# Predictions of a model fitted to DFT

With ML-r2SCAN+rVV10 with HSE06 band edges, we obtain for F-43m ScPtSb(110) with a C2/m As2Te3(201) overlayer a VBO (As2Te3 relative to ScPtSb) of -0.74 eV.
Calculations on P-3m1 La2O2S(0001) with a Cmcm AgCuS(100) overlayer with ML-r2SCAN+rVV10 with HSE06 band edges yield a VBO (AgCuS relative to La2O2S) of 1.32 eV.